ML estimates for known or invented materials:

Calculations on AgAsPt4 [#15] with ML-DFT-r2SCAN yield an imaginary part of the interband dielectric function at 2 eV of 20.2. With ML-r2SCAN + spin-orbit coupling, we obtain for Rb3Ba2PaTe6 [C2/m] a r2SCAN+SOC band gap of 1.28 eV.